Estimated by a model fitted to DFT

Compound	Symmetry	Case	Theory	Remark	Result
TaN	-	Zr_N + V_N complex, WC-type	ML-r2SCAN	-	energy barrier for diffusion (excluding formation) 4.68 eV
wurtzite GaN	P63mc	complex of interstitial K and Fe at a site normally held by Ga at nearest-neighbour separation	surrogate HSE06	-	binding energy of the +1 complex 0.11 eV
β-Ga2O3	C2/m	Mo on Ga's site next to Ti on Ga's site	surrogate HSE06	-	binding energy (attraction positive) for Mo_Ga(0) + Ti_Ga(0) → Mo_Ga–Ti_Ga(0) 0.05 eV
wurtzite AlN	P63mc	Lu on Al's site next to a vacancy of N	ML-predicted HSE06	shallow levels aren't counted	location of ε(-1/-2) above the valence band edge 5.13 eV
zinc-blende GaAs	-	nearest-neighbor pair of a vacancy on the arsenic site and hafnium in place of one gallium atom	ML-HSE06	-	binding energy for Hf_Ga(+1) + v_As(-1) + e⁻ → Hf_Ga–v_As(-1) 1.11 eV
HfZrO4	Pc	Si on O's site next to interstitial Cu, an ordered alloy	estimated HSE06	shallow levels aren't counted	+7/+5 charge-state transition energy above the VBM 2.17 eV
diamond cubic Si	-	Co at an interstitial site paired with one Si atom in an interstitial position at nearest-neighbour distance	estimated HSE06	-	binding energy with the Fermi level at the valence band's top -0.28 eV
bulk 2H-MoS2	-	vacancy on the Mo sublattice and the Cl_i defect side by side	ML-estimated HSE06	shallow levels aren't counted	transition level below conduction band (0/-1) 1.02 eV
rutile GeO2	-	single As atom replacing Ge with a single C atom replacing Ge as its nearest neighbour	ML-HSE06	-	pair binding energy at total charge -1 0.94 eV
Si2N2O	Cmc21	scandium migration by the interstitial mechanism, orthorhombic, charge +3	surrogate r2SCAN	-	migration barrier 1.02 eV
4H-SiC	P63mc	Zn atom occupying a C site beside a N_C substitution	ML-HSE06	shallow levels aren't counted	transition level above valence band (+2/+1) 0.22 eV
hexagonal La2O3	P-3m1	substitutional P on the O sublattice beside a Fe_La substitution	estimated HSE06	-	binding energy (positive if they attract) (Fe_La(-1) + P_O(-1) → Fe_La–P_O(-2)) 1.06 eV
anatase TiO2	I41/amd	As substituting for Ti paired with Li occupying one Ti site at nearest-neighbour distance	surrogate HSE06	-	binding energy (positive if they attract) (As_Ti(+1) + Li_Ti(-1) → As_Ti–Li_Ti(0)) 0.52 eV
c-In2O3	-	Te_O substitutional defect directly beside the Ti_In substitutional defect	ML-HSE06	-	binding energy of the complex formed via Te_O(0) + Ti_In(+1) → Te_O–Ti_In(+1) 0.38 eV
cubic InP	F-43m	scandium substituting for indium next to an oxygen atom at an interstitial site	ML-HSE06	-	binding energy (positive if they attract) (Sc_In(0) + O_i(0) → Sc_In–O_i(0)) 0.38 eV
rock-salt MgO	-	C_O-Ga_Mg complex	ML-predicted HSE06	-	binding energy (positive if they attract) (between neutral defects) 4 eV
crystalline InGaZnO4, with Ga and Zn ordered in rows	-	Hf substituting for Ga next to an extra, interstitial O atom	surrogate HSE06	-	binding energy (positive if they attract) (Hf_Ga(+1) + O_i(0) → Hf_Ga–O_i(+1)) 0.31 eV
ferroelectric orthorhombic HfO2	-	Li atom at an interstitial site beside Ti at a Hf site	estimated HSE06	shallow levels aren't counted	transition level below conduction band (+2/+1) 5.63 eV
rhombohedral LaAlO3	-	+2 state of Si on interstitial sites	ML-r2SCAN	-	activation energy for migration 1.76 eV
h-BN	P63/mmc	complex of substitutional Mg on the B sublattice and Zn at a B site	ML-predicted HSE06	-	binding energy (positive if they attract) (Mg_B(-1) + Zn_B(-1) → Mg_B–Zn_B(-2)) -0.96 eV
litharge-type SnO	-	interstitial N atom and a single Mo atom replacing Sn side by side	surrogate HSE06	-	binding energy (attraction positive) for Mo_Sn(+2) + N_i(-1) → Mo_Sn–N_i(+1) 1.2 eV
C	Fd-3m	As_C-Bi_C complex	ML-predicted HSE06	-	stabilization energy of the pair in As_C(+1) + Bi_C(0) → As_C–Bi_C(+1) -1.37 eV
monoclinic ZrO2	P21/c	complex of a F_O substitution and Fe on the Zr site	ML-predicted HSE06	-	pair binding energy (F_O(+1) + Fe_Zr(-2) → F_O–Fe_Zr(-1)) 0.75 eV
germanium	-	nearest-neighbor pair of a Cr_i interstitial and Si at a Ge site	estimated HSE06	-	charge-neutral pair binding energy 0.11 eV